Surrogate-model predictions

formula  space group  system  theory  result
Si  Fd-3m  interstitial W diffusion, diamond-cubic, charge +1  ML-estimated r2SCAN  hopping barrier for long-range diffusion 1.78 eV
θ-Al2O3  -  S at a site normally held by O adjacent to the Mg-on-Al substitution  ML-HSE06  binding energy associated with Mg_Al(-1) + S_O(+2) → Mg_Al–S_O(+1) 1.52 eV
ZrO2  P21/c  migration of interstitial Ge, monoclinic, charge +2  surrogate r2SCAN  activation energy for migration 2.94 eV